Surrogate-model predictions

According to ML-estimated r²SCAN+rVV10, the tetragonal NbGa$_3$ (001)/cubic Mg$_3$NF$_3$ (100) interface (remark: this method failed a lab check: work of separation) has a W$_{sep}$ of 0.75 J m-2. According to ML-estimated r²SCAN+rVV10, the tetragonal NbAs (103)/rhombohedral LaAlO$_3$ (10-14) interface (remark: this method failed a lab check: work of separation) has a W$_{sep}$ of 0.92 J m-2. According to ML-estimated r²SCAN+rVV10, the cubic ZrRh$_3$ (100)/orthorhombic Ca$_2$Sn (001) interface (remark: this method failed a lab check: work of separation) has a W$_{sep}$ of 2.65 J m-2. According to ML-estimated r²SCAN+rVV10, Tl (0001)/Ta-ended ε-Fe2N-structured Ta$_2$N (10−11) (remark: this method has passed no lab check, and failed one on pairs that react) has a W$_{sep}$ of 2.4 J m-2. According to ML-estimated r²SCAN+rVV10, the cubic ZrRu (111)/cubic ZnS (100) interface (remark: this method failed a lab check: work of separation) has a W$_{sep}$ of 2.72 J m-2. According to ML-estimated r²SCAN+rVV10, the tetragonal In (001)/hexagonal Co (10-10) interface has a W$_{sep}$ of 2.33 J m-2. At the ML-estimated r²SCAN+rVV10 level, Fm-3m Pt(100) on I4/mcm TiSb2(101) shows a W$_{sep}$ of 3.85 J m-2. According to ML-estimated r²SCAN+rVV10, the cubic FeRh (100)/cubic ZnRh$_2$O$_4$ (100) interface (remark: this method failed a lab check: work of separation) has a W$_{sep}$ of 4.61 J m-2. According to ML-estimated r²SCAN+rVV10, Re(0001) on CaTiO3(001) (orthorhombic perovskite structure) (remark: this method failed a lab check: a work of adhesion's change between two substrates) has a W$_{sep}$ of 1.56 J m-2. According to ML-estimated r²SCAN+rVV10, the tetragonal ZnAl$_2$Te$_4$ (100)/orthorhombic YCuS$_2$ (100) interface has a W$_{sep}$ of 0.21 J m-2. According to ML-estimated r²SCAN+rVV10, the monoclinic Pt$_3$Si (10-1)/orthorhombic LaAsTe (001) interface (remark: this method failed a lab check: work of separation) has a W$_{sep}$ of 1.81 J m-2. According to ML-estimated r²SCAN+rVV10, P63/mmc Hf2S(0001) on Cmcm InI(001) (remark: this method failed a lab check: work of separation) has a W$_{sep}$ of 1.65 J m-2. At the ML-estimated r²SCAN+rVV10 level, the orthorhombic ZrPtGe (100)/orthorhombic Bi$_2$Al$_4$O$_9$ (010) interface (remark: this method failed a lab check: work of separation) shows a W$_{sep}$ of 2.61 J m-2. According to ML-estimated r²SCAN+rVV10, the rhombohedral BaTiO$_3$ (11-20)/orthorhombic YScO$_3$ (001) interface has a W$_{sep}$ of 2.72 J m-2. According to ML-estimated r²SCAN+rVV10, Tl(0001) on SrO-ended SrTiO3(001) (cubic perovskite structure) (remark: this method failed a lab check: a work of adhesion's change between two substrates) has a W$_{sep}$ of 0.49 J m-2. At the ML-estimated r²SCAN+rVV10 level, Pnma TiSi(110) on P-6m2 ZrTe(10-11) shows a W$_{sep}$ of 2.53 J m-2. At the ML-estimated r²SCAN+rVV10 level, the cubic K (100)/hexagonal NbN (10-11) interface shows a W$_{sep}$ of 0.78 J m-2. According to ML-estimated r²SCAN+rVV10, the monoclinic MgWO$_4$ (110)/monoclinic BaBiO$_3$ (10-1) interface has a W$_{sep}$ of 1.14 J m-2. At the ML-estimated r²SCAN+rVV10 level, the monoclinic Co$_2$Al$_9$ (001)/hexagonal ThNi$_2$ (10-10) interface shows a W$_{sep}$ of 4.28 J m-2. At the ML-estimated r²SCAN+rVV10 level, the cubic PrCd (111)/rhombohedral NaTmS$_2$ (10-14) interface (remark: this method failed a lab check: work of separation) shows a W$_{sep}$ of 1.12 J m-2. At the ML-estimated r²SCAN+rVV10 level, the cubic Fe (111)/tetragonal CuAl$_2$ (110) interface shows a W$_{sep}$ of 3.75 J m-2. According to ML-estimated r²SCAN+rVV10, Pm-3m HfIr3(111) on P-4m2 InGaP2(100) [zincblende (110)] (remark: this method failed a lab check: work of separation) has a W$_{sep}$ of 3.06 J m-2. At the ML-estimated r²SCAN+rVV10 level, the orthorhombic ZrPtGe (101)/hexagonal NbSe$_2$ (0001) interface shows a W$_{sep}$ of 1.48 J m-2. At the ML-estimated r²SCAN+rVV10 level, Fd-3m LiZn(110) on R-3m HgIn(01-12) shows a W$_{sep}$ of 1.56 J m-2. According to ML-estimated r²SCAN+rVV10, the hexagonal Tc (0001)/orthorhombic FeP$_2$ (010) interface (remark: this method failed a lab check: work of separation) has a W$_{sep}$ of 4.56 J m-2. At the ML-estimated r²SCAN+rVV10 level, P-3m1 SnSe2(0001) on R-3m Ba2NF(01-12) shows a W$_{sep}$ of 0.79 J m-2. According to ML-estimated r²SCAN+rVV10, the trigonal Ag$_2$F (01-11)/tetragonal Hf$_5$Te$_4$ (110) interface has a W$_{sep}$ of 1.55 J m-2. At the ML-estimated r²SCAN+rVV10 level, the cubic HoHg (111)/tetragonal MgTa$_2$O$_6$ (101) interface (remark: this method failed a lab check: work of separation) shows a W$_{sep}$ of 1.92 J m-2. At the ML-estimated r²SCAN+rVV10 level, the orthorhombic Ag$_3$PS$_4$ (100)/trigonal BeF$_2$ (10-11) interface shows a W$_{sep}$ of 0.44 J m-2. According to ML-estimated r²SCAN+rVV10, the hexagonal Hf (0001)/cubic K$_2$SiF$_6$ (111) interface (remark: this method failed a lab check: work of separation) has a W$_{sep}$ of 0.42 J m-2. According to ML-estimated r²SCAN+rVV10, Fd-3m MgIn2S4(100) on R-3m KLaO2(10-14) has a W$_{sep}$ of 0.7 J m-2. At the ML-estimated r²SCAN+rVV10 level, the hexagonal Ti (0001)/cubic Cu (110) interface shows a W$_{sep}$ of 4.12 J m-2.